Surrogate-model predictions

Task: estimate the surrogate r2SCAN+rVV10 result for Pm-3m HoTl(110) on Pca21 HfO2(100) (remark: this method failed a lab check: work of separation).
Answer: interface separation energy 1.71 J m⁻²